Neural-network predictions (not first-principles results).

Calculations on PtPdMnO6 (P-31c) with ML-r2SCAN+U yield a spin polarisation at the Fermi level of 85 %.